Estimated by a model fitted to DFT

| Formula | Theory | Remark | Work of separation [J/m²] |
|---|---|---|---|
| sodium oxide (111)/cesium peroxide (010) junction | ML-r2SCAN+rVV10 | - | 0.3 |
| C2/m NbAs2(20-1) on R-3 CrI3(0001) | ML-r2SCAN+rVV10 | this method failed a lab check: work of separation | 0.4 |
| Ta3AlC2(0001)/scandium monotelluride (10-10) junction | ML-r2SCAN+rVV10 | - | 1.6 |
| scandium dodecaboride (110)/strontium fluoride (110) junction | ML-r2SCAN+rVV10 | this method failed a lab check: work of separation | 1.21 |
| P-6m2 ZrTe(10-10) on P63/mmc Nb2GaC(0001) | ML-r2SCAN+rVV10 | - | 2.41 |
| Fm-3m CaO(100) on R-3m BaGeF6(11-20) | ML-r2SCAN+rVV10 | - | 0.51 |
| Zr5Te4(110)/BaMg2Bi2(10-11) junction | ML-r2SCAN+rVV10 | this method failed a lab check: work of separation | 0.65 |
| calcium molybdate (001)/CaGeN2(001) junction | ML-r2SCAN+rVV10 | - | 1.37 |
| AlInN2(110) [wurtzite (10-10)]/beryllium oxide (10-10) junction | ML-r2SCAN+rVV10 | - | 1.03 |
| copper gallium diselenide (110)/calcium titanate (100) junction | ML-r2SCAN+rVV10 | - | 1.01 |
| hafnium(10-11)/potassium chloride (100) junction | ML-r2SCAN+rVV10 | this method failed a lab check: work of separation | 0.58 |
| diiron boride (101)/niobium tetratelluride (100) junction | ML-r2SCAN+rVV10 | - | 1.37 |
| Co2AlSi2(11-20)/calcium fluoride (111) junction | ML-r2SCAN+rVV10 | this method failed a lab check: work of separation | 0.51 |
| titanium aluminide (101)/yttrium antimonide (100) junction | ML-r2SCAN+rVV10 | - | 1.73 |
| tantalum nitride (11-20) [P-62m]/bcc tungsten(100) junction | ML-r2SCAN+rVV10 | - | 4.27 |
| beryllium(10-11)/Cu3Al(021) junction | ML-r2SCAN+rVV10 | - | 3.27 |
| NbIr3(110)/calcium zirconate (010) junction | ML-r2SCAN+rVV10 | this method failed a lab check: work of separation | 2.38 |
| rubidium oxide (110)/lithium antimonide (110) junction | ML-r2SCAN+rVV10 | - | 1 |
| gadolinium scandate (100)/lanthanum gallate (001) junction | ML-r2SCAN+rVV10 | - | 2.94 |
| Fm-3m LaBi(100) on P-3m1 MgBr2(0001) | ML-r2SCAN+rVV10 | this method failed a lab check: work of separation | 0.22 |
| monoclinic gallium oxide (100)/magnesium silicon arsenide (101) junction | ML-r2SCAN+rVV10 | - | 0.66 |
| silicon carbide (110) [F-43m]/barium metasilicate (001) junction | ML-r2SCAN+rVV10 | - | 1.31 |
| tungsten disilicide (110)/niobium(111) junction | ML-r2SCAN+rVV10 | - | 4.32 |
| thallium(10-11)/dirhodium phosphide (111) junction | ML-r2SCAN+rVV10 | - | 1.79 |